Machine-learning estimates, not calculations

## monoclinic HfO2 [#14], Ca-on-Hf substitution adjacent to a vanadium interstitial defect
ML-hybrid DFT (HSE06) results
pair binding energy (positive if bound) for Ca_{Hf}^-2 + vanadium_{i}^+2 → (Ca_{Hf}–vanadium_{i})^0: 1.46 eV